Estimated by a model fitted to DFT

[estimated HSE06] low quartz (SiO2), K atom at an interstitial site beside a Cu atom occupying a Si site (remark: shallow levels aren't counted): charge transition level (+1/0) below the conduction band minimum = 7.15 eV